# ML estimates

ML-HSE06 predicts that orthorhombic Na₂LiSnBr₆ (Fmmm, No. 69) has an estimated band-gap energy of 0.56 eV.